These calculated values have been blurred a little, so none is exact.

The approximate r2SCAN result for the ΔE (substituting for Ge in Ge atomic layer 7, with respect to the main interfacial site) of substitutional P on the Ge site at the GaAs/Ge(001) interface (impurity sheet density 1.55×10¹⁴ cm⁻²) is 0.18 eV.
Result for Sn substituting for Al, Ga or In at the In0.5Al0.5P/In0.5Ga0.5P(001) interface (impurity sheet density 1.55×10¹⁴ cm⁻²), approximate HSE06 level, E_rel (Ga site, In0.5Ga0.5P atomic layer 2, main interface site = 0): 0.1 eV.
Property: energy at the Ge site in bulk Si0.5Ge0.5 relative to the main interface site; system: substitutional As on Ge or Si sites at the Si0.5Ge0.5/Si(110) interface (impurity sheet density 1.19×10¹⁴ cm⁻²) (remark: the alloy is an ordered stand-in); approximate HSE06 value: 0.02 eV.
For reference, the approximate r2SCAN energy at the substitutional site in the third Si atomic layer relative to the main interface site for substitutional Ga on Ge or Si sites at the Ge/Si(111) interface (impurity sheet density 1.95×10¹⁴ cm⁻²) is 0.39 eV.
For As in place of Ge or Si at the interface of Si0.75Ge0.25 on Si(110) (1.19×10¹⁴ per cm²) (remark: the alloy is an ordered stand-in), we find the approximate r2SCAN E_rel (substitutional, Si atomic layer 2, main interface site = 0) to be -0.04 eV.
Note that the approximate r2SCAN total energy with the impurity replacing Si in the first atomic layer of Si minus that with it at the main interface site for P in place of Ge or Si at the interface of Ge on Si(001) (1.69×10¹⁴ per cm²) is about 0.18 eV.
When P in place of As at the interface of AlAs on GaAs(001) (1.56×10¹⁴ per cm²) is treated with approximate r2SCAN, the relative energy (substituting for As in atomic layer 3 of GaAs, vs. main interface site) is 0.11 eV.
System: B substituting for Al, Ga or In at the In0.5Al0.5As/In0.5Ga0.5As(001) interface (impurity sheet density 1.44×10¹⁴ cm⁻²); functional: approximate r2SCAN; E_rel (Ga site, In0.5Ga0.5As atomic layer 2, main interface site = 0): -0.04 eV.
According to approximate r2SCAN, the energy for Ga-site substitution in the seventh GaAs atomic plane with respect to the main interfacial site for Ga- or In-site Sc at the In0.25Ga0.75As-on-GaAs(001) interface (impurity sheet density 1.56×10¹⁴ cm⁻²) equals about 0.2 eV.
In this work, the energy for Ga-site substitution in the seventh GaAs atomic plane with respect to the main interfacial site for Ga- or In-site Sn at the In0.25Ga0.75As-on-GaAs(001) interface (impurity sheet density 1.56×10¹⁴ cm⁻²) at the approximate r2SCAN level is about 0.06 eV.
For the Si0.5Ge0.5/Ge(001) heterojunction with O incorporated interstitially at the interface (impurity sheet density 1.55×10¹⁴ cm⁻²) (remark: the alloy is an ordered stand-in), we find the approximate HSE06 relative energy of an interstitial in bulk germanium (main interface site as zero) to be 1.81 eV.
Modelling C incorporated on the N sublattice at the In0.25Ga0.75N-on-GaN(0001) interface (impurity sheet density 2.85×10¹⁴ cm⁻²) with approximate r2SCAN, one finds that the energy to move the impurity from the main interface site to the N site in the fourth atomic layer of GaN is about 0.19 eV.
Q: What is the approximate HSE06 E_rel (Ga site, Al0.25Ga0.75N atomic layer 2, main interface site = 0) for Fe in place of Al or Ga at the interface of Al0.25Ga0.75N on GaN(0001) (2.85×10¹⁴ per cm²)? A: 0.02 eV.
Here the energy of an interstitial at the interface relative to the main interface site for the Si0.5Ge0.5/Ge(001) heterojunction with Cl incorporated interstitially at the interface (impurity sheet density 1.55×10¹⁴ cm⁻²) (remark: the alloy is an ordered stand-in) is given by approximate HSE06 as -0.04 eV.
This section concerns Ga- or In-site Fe at the In0.25Ga0.75As-on-GaAs(001) interface (impurity sheet density 1.56×10¹⁴ cm⁻²), whose E_rel (Ga site, In0.25Ga0.75As atomic layer 2, main interface site = 0) in approximate r2SCAN is about 0.0 eV.
With exchange and correlation described by approximate r2SCAN, the energy at the Al site in bulk Al0.25Ga0.75As relative to the main interface site for Al- or Ga-site Mg at the Al0.25Ga0.75As-on-GaAs(001) interface (impurity sheet density 1.56×10¹⁴ cm⁻²) is 0.02 eV.
Checked the approximate r2SCAN total energy with the impurity replacing Ge in the first atomic layer of Ge minus that with it at the main interface site for substitutional Mg on the Ge site at the GaAs/Ge(110) interface (impurity sheet density 1.46×10¹⁴ cm⁻²) and got 0.01 eV.
Checked the approximate HSE06 E_rel (Al site, In0.5Al0.5As atomic layer 2, main interface site = 0) for Al- or In-site Zn at the In0.5Al0.5As-on-InP(001) interface (impurity sheet density 1.43×10¹⁴ cm⁻²) and got 0.0 eV.
